formula, method, GB segregation free energy [eV]
Ti-doped Ta at 700 K, ML-r2SCAN, -0.40
Ta-doped W at 900 K, ML-r2SCAN, -0.19
Bi impurity in HCP Co at T = 800 K, ML-r2SCAN, -0.95
Sb in Ni at 400 K, ML-r2SCAN, -0.76
Cl-doped W at 500 K, ML-r2SCAN, -2.81
Pt in W at 450 K, ML-r2SCAN, -1.76
Co-doped Pt at 550 K, ML-r2SCAN, 0.04
In in Al at 500 K, ML-r2SCAN, -0.51
Zr-doped Ni at 500 K, ML-r2SCAN, -1.15
Pb-doped Ir at 650 K, ML-r2SCAN, -1.30
Ba in Pt at 450 K, ML-r2SCAN, -2.00
Pt in Au at 500 K, ML-r2SCAN, -0.06
Fe-doped Pt at 850 K, ML-r2SCAN, 0.09
Cd-doped Rh at 650 K, ML-r2SCAN, -0.59
Zr-doped Ta at 650 K, ML-r2SCAN, -0.53
Hg-doped Al at 550 K, ML-r2SCAN, -0.44
Sr-doped Ag at 850 K, ML-r2SCAN, -0.84
Tc-doped Cu at 700 K, ML-r2SCAN, -0.30
F-doped Ti at 550 K, ML-r2SCAN, -0.18
As-doped Ti at 750 K, ML-r2SCAN, -0.46
S-doped Cu at 400 K, ML-r2SCAN, -1.04
Be-doped Ni at 750 K, ML-r2SCAN, -0.38
Sr-doped Rh at 900 K, ML-r2SCAN, -1.80
Li in W at 750 K, ML-r2SCAN, -0.82
Pd-doped Ta at 500 K, ML-r2SCAN, -0.55
N-doped Ir at 500 K, ML-r2SCAN, -1.21
Y-doped Cu at 850 K, ML-r2SCAN, -1.40
Na-doped Pd at 750 K, ML-r2SCAN, -0.22
K-doped Pd at 400 K, ML-r2SCAN, -1.03
Na in Al at 600 K, ML-r2SCAN, -0.79
Y in Pd at 550 K, ML-r2SCAN, -0.45
Cd-doped W at 700 K, ML-r2SCAN, -1.44